Machine-learning estimates, not calculations

* 4H-SiC, complex of B on the C site and an extra, interstitial Fe atom: estimated HSE06 pair binding energy at total charge +2 1.75 eV
* wurtzite AlN, substitutional Ca on the Al site immediately neighbouring a single Ta atom replacing Al: ML-HSE06 pair binding energy at total charge -1 0.22 eV
* diamond-cubic Ge in Fd-3m, N on Ge's site next to P on Ge's site: ML-estimated HSE06 binding energy for E_F pinned at the conduction band's bottom 1.1 eV
* zinc-blende SiGe, Cu atom at an interstitial site beside a missing Ge atom, an ordered alloy: ML-estimated HSE06 equilibrium binding energy at the conduction band's bottom 2.14 eV
* HfZrO4 in Pc, Y on Zr's site next to interstitial Be, an ordered alloy: ML-estimated HSE06 binding energy (Fermi level at mid-gap) 0.46 eV
* monoclinic HfO2, Be_Hf-H_i pair: ML-estimated HSE06 complex binding energy with E_F at the conduction band's bottom 0.02 eV
* corundum (Al2O3), C on Al's site next to Fe on Al's site: surrogate HSE06 reaction energy gain for C_Al(0) + Fe_Al(-1) → C_Al–Fe_Al(-1) 1.09 eV
* wurtzite ZnO, Sn on the Zn sublattice paired with P substituting for O at nearest-neighbour distance: ML-predicted HSE06 stabilization energy of the pair in P_O(0) + Sn_Zn(+2) → P_O–Sn_Zn(+2) 0.54 eV
* monoclinic ZrO2, Re on Zr's site next to Sr on Zr's site: ML-estimated HSE06 binding energy evaluated at mid-gap 1.06 eV
* InGaZnO4 in P2/m, strontium in place of one indium atom beside beryllium replacing a gallium atom, an ordered alloy: estimated HSE06 association energy for Be_Ga(-1) + Sr_In(-1) → Be_Ga–Sr_In(-2) -0.19 eV
* zinc-blende InP in F-43m, first-neighbour pair formed by the Re-on-In substitution and a single Ga atom replacing In: ML-HSE06 energy released by the reaction Ga_In(0) + Re_In(+1) → Ga_In–Re_In(+1) 0 eV
* alpha-quartz GeO2 in P3121, Cl on O's site next to Mn on Ge's site: ML-estimated HSE06 charge-conserving binding energy for Cl_O(+1) + Mn_Ge(-1) → Cl_O–Mn_Ge(0) 1.64 eV
* beta-Ga2O3 in C2/m, Ge occupying one Ga site next to an extra Fe atom between lattice sites: ML-estimated HSE06 reaction energy gain for Ge_Ga(+1) + Fe_i(+2) → Ge_Ga–Fe_i(+3) -0.81 eV
* α-quartz SiO2, C replacing an O atom paired with an extra, interstitial O atom: ML-predicted HSE06 complex binding energy for total charge -2 1.39 eV
* wurtzite BeO, 1NN complex of Na on the Be sublattice with interstitial H: ML-estimated HSE06 binding energy (positive if they attract) (between neutral defects) 6.6 eV
* wurtzite GaN, complex of phosphorus at a nitrogen site and antimony on the gallium site: ML-HSE06 neutral complex dissociation energy 0.03 eV